| Crystal | Symmetry | System | Functional | Remark | Result |
|---|---|---|---|---|---|
| Hf4ZnLu2N | R-3m, No. 166 | - | ML-r2SCAN, quasi-harmonic to first order | - | mean linear thermal expansion at 300 K by r2SCAN 8.0 10⁻⁶/K |
| Co2GaV2 | P-4c2 | (102) surface | ML-r2SCAN meta-GGA | - | surface energy 2.47 J/m² |
| amorphous Sn0.41In0.23Ga0.2Zn0.16Ox | - | - | ML-r2SCAN+rVV10 | a learned potential made the glass | density 6.34 g/cm³ |
| Ru (0001)/Ti-terminated 211 MAX-type Ti2AlN (0001) interface | - | - | ML-r2SCAN+rVV10 | this method failed a lab check | work of separation 6.09 J/m² |